intermetallic Cu3Ir (Cmmm)
functional: ML-r²SCAN
spin polarisation of current: 10 %